Approximate values from a learned model for materials that may not exist:

Calculations on Pb dissolved in Ir at 500 K with ML-r²SCAN yield a ΔG_seg at grain boundaries of -1.32 eV.